Machine-learning estimates, not calculations

Zr2InN(0001)/Li2O(111) was studied in estimated r²SCAN+rVV10 (remark: this method failed a lab check: work of separation), where its work of separation equals 1.16 J/m^2.
Within estimated r²SCAN+rVV10, CuS(0001)/KF(100) (remark: this method failed a lab check: work of separation) is found to have a work of separation of 0.41 J/m^2.